# Output of a DFT surrogate

cubic YPd3(110) on top of tetragonal BaTiO3(100) by ML-r²SCAN+rVV10 (remark: this method failed a lab check) -> work of separation 2.16 J/m²
tetragonal Hf2Si(001) on top of orthorhombic RuSb2(110) by ML-r²SCAN+rVV10 (remark: this method failed a lab check) -> work of separation 3.06 J/m²
rhombohedral LiCoO2(10-14) on top of monoclinic Ag2SiS3(001) by ML-r²SCAN+rVV10 (remark: this method failed a lab check) -> work of separation 0.64 J/m²
Pm-3m AuZn(100) on Fm-3m LiCl(100) by ML-r²SCAN+rVV10 (remark: this method failed a lab check) -> work of separation 0.40 J/m²
tetragonal Pb2ZrTiO6(110) [perovskite (100)] on top of hexagonal CdSe(10-10) by ML-r²SCAN+rVV10 (remark: this method failed a lab check) -> work of separation 0.69 J/m²
hexagonal Ru(0001) on top of hexagonal ThIr5(0001) by ML-r²SCAN+rVV10 (remark: this method failed a lab check) -> work of separation 5.72 J/m²
hexagonal Ni3N(0001) on top of tetragonal CuAlS2(110) by ML-r²SCAN+rVV10 (remark: this method failed a lab check) -> work of separation 2.00 J/m²
orthorhombic BaPd(010) on top of rhombohedral KYS2(10-14) by ML-r²SCAN+rVV10 (remark: this method failed a lab check) -> work of separation 0.53 J/m²
cubic Mo3Si(100) on top of cubic Mg3NF3(100) by ML-r²SCAN+rVV10 (remark: this method failed a lab check) -> work of separation 1.54 J/m²
hexagonal ThNi2(0001) on top of cubic NdCd(110) by ML-r²SCAN+rVV10 (remark: this method failed a lab check) -> work of separation 3.26 J/m²
orthorhombic Ba2ZnAs2(110) on top of tetragonal HfO2(001), coincidence cell 2 by ML-r²SCAN+rVV10 (remark: this method failed a lab check) -> work of separation 0.60 J/m²
P63/mmc PtSn(10-11) on Fm-3m MgO(100) by ML-r²SCAN+rVV10 (remark: this method failed a lab check) -> work of separation 0.88 J/m²